Within ML-r2SCAN+rVV10 with HSE06 band edges, a cubic GaAs(110)/cubic BaS(100) junction is found to have a VBO (GaAs relative to BaS) of 1.2 eV.
Within ML-r2SCAN+rVV10 with HSE06 band edges, a tetragonal LaOF(100)/monoclinic ZrS3(001) junction is found to have a VBO (LaOF relative to ZrS3) of 0.6 eV.
Within ML-r2SCAN+rVV10 with HSE06 band edges, P63mc CdBr2(0001) [4H polytype] on I4/mmm Bi2O2Se(112) is found to have a VBO (CdBr2 relative to Bi2O2Se) of -2.7 eV.
Within ML-r2SCAN+rVV10 with HSE06 band edges, a cubic AlAs(110)/cubic PbSe(100) junction, fit 2 is found to have a VBO (AlAs relative to PbSe) of -0.3 eV.
a cubic In2O3(100)/cubic Si(100) junction was studied in ML-r2SCAN+rVV10 with HSE06 band edges, where its VBO (In2O3 relative to Si) equals -2.6 eV.
a cubic PbS(100)/rhombohedral CaPtF6(11-20) junction was studied in ML-r2SCAN+rVV10 with HSE06 band edges, where its VBO (PbS relative to CaPtF6) equals 3.8 eV.
Within ML-r2SCAN+rVV10 with HSE06 band edges, a spinel Ag2MoO4(111)/cubic BaSnO3(100) junction is found to have a VBO (Ag2MoO4 relative to BaSnO3) of 0.6 eV.
a cubic AlSb(110)/X1-La2SiO5(010) junction was studied in ML-r2SCAN+rVV10 with HSE06 band edges, where its VBO (AlSb relative to La2SiO5) equals 3.5 eV.
P42/mnm GeO2(100) on P63/mmc AgAlO2(10-10) was studied in ML-r2SCAN+rVV10 with HSE06 band edges, where its VBO (GeO2 relative to AgAlO2) equals -2.5 eV.
a cubic GaP(110)/hexagonal SrP(10-10) junction was studied in ML-r2SCAN+rVV10 with HSE06 band edges, where its VBO (GaP relative to SrP) equals -0.5 eV.
a tetragonal AlGaAs2(112) [zincblende (110)]/orthorhombic Ag2SO4(011) junction was studied in ML-r2SCAN+rVV10 with HSE06 band edges, where its VBO (AlGaAs2 relative to Ag2SO4) equals 2.2 eV.
I-4 Cu2ZnSnS4(100) on C2/c Ta2O5(110), fit 2 was studied in ML-r2SCAN+rVV10 with HSE06 band edges, where its VBO (Cu2ZnSnS4 relative to Ta2O5) equals 2.1 eV.
an orthorhombic KAuO2(011)/rhombohedral IrF3(10-11) junction was studied in ML-r2SCAN+rVV10 with HSE06 band edges, where its VBO (KAuO2 relative to IrF3) equals -0.4 eV.
Within ML-r2SCAN+rVV10 with HSE06 band edges, an orthorhombic MgSiN2(100)/cubic ZrOS(110) junction is found to have a VBO (MgSiN2 relative to ZrOS) of 0.1 eV.
an orthorhombic Pb3O4(110)/orthorhombic Si2N2O(100) junction was studied in ML-r2SCAN+rVV10 with HSE06 band edges, where its VBO (Pb3O4 relative to Si2N2O) equals 1.4 eV.
R-3m NaYS2(10-14) on R-3 ZnGeO3(0001) was studied in ML-r2SCAN+rVV10 with HSE06 band edges, where its VBO (NaYS2 relative to ZnGeO3) equals 1.8 eV.
Within ML-r2SCAN+rVV10 with HSE06 band edges, a 6H SiC(0001)B/orthorhombic Na2S5(011) junction is found to have a VBO (SiC relative to Na2S5) of -0.6 eV.
a cubic SiGe(110)/tetragonal CdSnP2(110) junction was studied in ML-r2SCAN+rVV10 with HSE06 band edges, where its VBO (SiGe relative to CdSnP2) equals 0.7 eV.
a cubic GaP(110)/monoclinic ZnAs2(100) junction was studied in ML-r2SCAN+rVV10 with HSE06 band edges, where its VBO (GaP relative to ZnAs2) equals -0.6 eV.
a SiO2(101) (P41212)/4H SiC(10-10) junction was studied in ML-r2SCAN+rVV10 with HSE06 band edges, where its VBO (SiO2 relative to SiC) equals -2.7 eV.
F-43m ZnS(110) on Fm-3m GeTe(100) was studied in ML-r2SCAN+rVV10 with HSE06 band edges, where its VBO (ZnS relative to GeTe) equals -2.0 eV.
Within ML-r2SCAN+rVV10 with HSE06 band edges, P21/m ZrSe3(001) on Immm Rb2PdS2(001) is found to have a VBO (ZrSe3 relative to Rb2PdS2) of -0.3 eV.
Within ML-r2SCAN+rVV10 with HSE06 band edges, R-3m Ca2Pt3O8(0001) on Fd-3m MgAl2O4(111), fit 2 is found to have a VBO (Ca2Pt3O8 relative to MgAl2O4) of 0.7 eV.
a tetragonal SrHCl(001)/hexagonal InGaO3(0001) junction was studied in ML-r2SCAN+rVV10 with HSE06 band edges, where its VBO (SrHCl relative to InGaO3) equals 1.4 eV.